Machine-learned estimates follow: all values approximate what the named method would give, and none is a calculation or measurement. Some random noise has been added.

The bulk-to-interface transfer energy (dopant energy at the best interface site minus that in the semiconductor) obtained with ML-predicted DFT (r2SCAN) for the titanium nitride/silicon(110) interface with arsenic occupying one Si site (remark: an idealized interface) is -1.2 eV.
Applied to lithium (bcc) on germanium(110) with a substitutional sulfur atom at the interface (remark: an idealized interface), ML-predicted DFT (r2SCAN) gives the interface segregation energy (lowest-energy interface site minus semiconductor bulk site) as -4.3 eV.
In the case of interstitial nitrogen placed at the bismuth (arsenic type)-on-germanium(111) interface (remark: an idealized interface), the interfacial dopant segregation energy from ML-predicted DFT (r2SCAN) is -0.7 eV.
If you need the dopant segregation energy for the chromium interstitial at the buried interface of gadolinium (hcp)-covered SiGe(001) (remark: an idealized interface), ML-predicted DFT (r2SCAN) gives -4.2 eV.
With the ML-predicted DFT (r2SCAN) functional, the bulk-to-interface transfer energy (dopant energy at the best interface site minus that in the semiconductor) for an extra zirconium atom between lattice sites at the interface between platinum (fcc) and silicon(110) (remark: an idealized interface) works out to -2.81 eV.
